Machine-learning estimates, not calculations

silicon, selenium at a substitutional site neighboring cobalt in an interstitial position / ML-predicted HSE06 / binding energy (energy cost of separating the pair) for Se$_\text{Si}^{0}$ + Co$_\text{i}^{0}$ ⇌ (Se$_\text{Si}$–Co$_\text{i}$)$^{0}$: 0.63 eV
gallium nitride, oxygen on the nitrogen site neighboring interstitial gallium / ML-predicted HSE06 / binding energy (energy cost of separating the pair) for O$_\text{N}^{+}$ + Ga$_\text{i}^{+}$ ⇌ (O$_\text{N}$–Ga$_\text{i}$)$^{2+}$: -0.3 eV
hafnia in #29, lutetium on the hafnium site neighboring silicon on the oxygen site / ML-estimated HSE06 / binding energy (energy cost of separating the pair) for Lu$_\text{Hf}^{-}$ + Si$_\text{O}^{-}$ ⇌ (Lu$_\text{Hf}$–Si$_\text{O}$)$^{2-}$: -0.09 eV
beta-gallium(III) oxide in #12, sodium on the gallium site neighboring a missing gallium atom / ML-estimated HSE06 / binding energy (energy cost of separating the pair) for Fermi energy at the conduction band edge: -1.43 eV